Estimates, from a fitted model

ML-estimated energy gap [eV]:
Lu0.37Dy0.63VO4: 3.63
strontium tantalum vanadium oxide (Sr₅Ta₃.₆V₀.₄O₁₅): 4.06
PH₆Br₀.₀₄N₀.₉₆O₄: 6.66
barium gallium ruthenium oxide (Ba₉Ga₄Ru₆O₂₇): 0.74
rubidium copper hafnium selenide (RbCuHfSe₃): 1.08
Mg₂AsN₃: 4.01
LaBSe₃: 2.12
ZnMn₀.₉₉Mg₀.₀₁Ga₄S₈: 3.17
ZnIn0.6Ga1.4SnSe6: 1.98
mercury titanium selenide (Hg₄TiSe₆): 0.98
Rb₂Sn₃Sb₂O₁₀: 3.34
potassium dysprosium cadmium sulfide (KDyCdS₃): 3.18
NdSe2: 1.00
NbAgSiO₅ (P2₁2₁2₁): 3.27
strontium manganese vanadium fluoride (SrMnVF) (P4/nmm): 0.94
K₃PrAs₂S₈: 2.27